Task: estimate the ML-r2SCAN+rVV10 with HSE06 band edges result for monolayer tungsten diselenide supported on ruthenium aluminide (110) (remark: this method failed a lab check).
Answer: n-SBH 0.86 eV

Q: What does ML-r2SCAN+rVV10 with HSE06 band edges give for monolayer bismuth oxyiodide supported on tantalum diselenide (remark: this method failed a lab check)?
A: The n-SBH is 0.76 eV.